formula; space group; system; theory; remark; result
R-3c InBO3(10-11) on Fm-3m CaF2(110); -; -; ML-r²SCAN+rVV10 with HSE06 band edges; -; barrier height for holes going from InBO3 to CaF2 2.0 eV
TmNi2Ge2; I4/mmm; Ni and Ge on each other's sites, charge: 0; ML-r²SCAN; -; site-exchange energy for two neighboring atoms 1.9 eV
GaIn2AuO5; R-3, #148; -; ML-r²SCAN; -; mh 1.7 mₑ
Pt3In on Si(111); -; -; ML-r²SCAN with HSE06 band edges; this method failed a lab check; barrier height ΦBn 0.7 eV
amorphous Si77La23 oxynitride with 7% N; -; -; ML-r²SCAN; a learned potential made the glass; predicted Eg (with band tails) 3.9 eV
Ti2Tl2O7; P212121, #19; -; ML-r²SCAN; -; electron effective mass 0.5 mₑ
Si3Hf on amorphous SiO2; -; -; ML-r²SCAN; "a learned potential made the glass; this method failed a lab check"; effective work function (EWF) 4.2 eV
ZnSnO3; R-3; Al on Zn's site; ML-r²SCAN with HSE06 band edges; further charges may be stable; (0/+) thermodynamic transition level above the valence band edge 3.3 eV
amorphous Si62Ni28B10 oxide; -; -; ML-r²SCAN+rVV10; a learned potential made the glass; Young's modulus 61 GPa
amorphous Er0.6Ga0.4O1.5 on Si; -; -; ML-r²SCAN with hybrid band edges; "a learned potential made the glass; this method failed a lab check; 4f levels left out"; conduction-edge offset (barrier for electrons) 1.0 eV
amorphous Ho0.9Al0.1O1.5/4H-SiC stack; -; -; ML-r²SCAN with hybrid band edges; "a learned potential made the glass; this method failed a lab check; 4f levels left out"; conduction-edge offset (barrier for electrons) 0.0 eV
TlIn2SiPbCl9; Pna21, #33; -; ML-r²SCAN; -; r2SCAN-calculated ε_inf 3.8
SbSe; Pmma, #51; -; ML-optB86b-vdW; -; heat of formation -0.1 eV/atom
YGaS3; Cmcm; -; ML-r²SCAN+rVV10; -; bulk modulus B 74 GPa
crystalline V3Zr gate electrode on amorphous HfO2, with 7 interfacial O atoms per nm²; -; -; ML-r²SCAN; "a learned potential made the glass; this method failed a lab check"; effective work function (EWF) 3.6 eV
Pu6SiTe4W; Fddd, #70; -; ML-r²SCAN; -; ρ(300 K) 163 μΩ·cm